Neural-network predictions for materials that may not exist (not simulated directly).

1. Ge₂OS [#26]: ML-hybrid DFT (HSE06) predicted band gap 2.06 eV
2. ZnNb₂Te₄ [#216]: ML-hybrid DFT (HSE06) predicted band gap 0.28 eV
3. Na₃Zr₃Ta₂Cu₉S₁₇ [#62]: ML-G0W0 with spin-orbit coupling predicted band gap 2.06 eV
4. Na₂Bi₂SnTi₂O₁₀ [#14]: ML-hybrid DFT (HSE06) predicted band gap 3.91 eV
5. Li₁₄H₁₂F₂N₆O₂S [#2]: ML-hybrid DFT (HSE06) predicted band gap 4.54 eV
6. B₅H₁₃LiN₂O₉P₂ [#2]: ML-hybrid DFT (HSE06) predicted band gap 7.50 eV
7. K2TcICl5 [I4mm]: ML-hybrid DFT (HSE06) predicted band gap 2.57 eV
8. Li₂CaSn₂Te₄ [#160]: ML-hybrid DFT (HSE06) predicted band gap 1.34 eV
9. ScGaWO₆ [#15]: ML-hybrid DFT (HSE06) predicted band gap 4.23 eV
10. LuSnTaO₆ [#19]: ML-HSEsol predicted band gap 5.41 eV
11. Sc₂SiPuO₈ [#65]: ML-hybrid DFT (HSE06) predicted band gap 2.24 eV
12. NaNbSiO5 [P21/c]: ML-hybrid DFT (HSE06) predicted band gap 4.93 eV
13. Sc3NiIn2 [Pnma]: ML-hybrid DFT (HSE06) predicted band gap 0.00 eV
14. Sr3ZnNF5 [P21]: ML-hybrid DFT (HSE06) predicted band gap 2.97 eV
15. AsPoCl [#156]: ML-hybrid DFT (HSE06) predicted band gap 1.06 eV
16. BaPt₃Cu₂ [#191]: ML-hybrid DFT (HSE06) predicted band gap 0.00 eV
17. Sr₆ZrO₈ [#225]: ML-hybrid DFT (HSE06) predicted band gap 5.26 eV
18. Nb₂MnTeO₆ [#225]: ML-hybrid DFT (HSE06) predicted band gap 1.13 eV
19. MoN₂ [#227]: ML-DD-r2SCANH with spin-orbit coupling predicted band gap 0.97 eV
20. Hg₂Al₄GeSiAs₈ [#5]: ML-G0W0 with spin-orbit coupling predicted band gap 1.52 eV
21. K2ZnO(O2) [Cmc21]: ML-DD-r2SCANH with spin-orbit coupling predicted band gap 5.91 eV
22. LaAcCu₂O₆ [#155]: ML-hybrid DFT (HSE06) predicted band gap 1.47 eV
23. KFeCrF6 [C2]: ML-hybrid DFT (HSE06) predicted band gap 3.63 eV
24. Na₄CoGa₃O₈ [#166]: ML-hybrid DFT (HSE06) predicted band gap 4.46 eV